Estimates, from a fitted model

# ML-estimated band gap [eV]; ML-estimated Debye temperature [kelvins]
Rb2MoN4: 2.7 215
Si1.8Ge0.2H6S: 5.3 245
Zn0.41Hg0.59Te: 0.51 161
barium phosphide: 1.1 193
Ti0.83Fe0.17O2: 2.5 640
Pd0.1In0.9P: 1.1 282
Er0.98Yb0.02BrO: 5.5 229
Na2Ti2P2O: 0.48 341
SrZrWN4: 2.0 352
CaS0.99Se0.01: 4.5 439
Nd0.98Er0.02ZnAsO (P4/nmm): 1.9 316
Ca2CrVO6: 1.8 592
Cs3Sb0.3Bi1.7Cl9: 3.0 143
B2Se2S: 2.6 202
Ba2LaTa4InO15: 4.0 366
Sr6Hf5S16: 2.1 288
La3Sc2Al3O12: 5.7 548
KAlTe2: 2.7 172
Cd0.75In2.02Al0.08Ag0.2Te4: 1.0 161
VHo3GeO9: 3.3 425
Sr0.98Ba1.02CoO2Cu2S2: 1.9 267
Si0.3Sn0.7O2: 4.4 618
Nd0.98Eu0.01Sr0.0015Tb0.0085GaO3: 4.8 505
ZnHg3(SeBr2)2: 2.2 124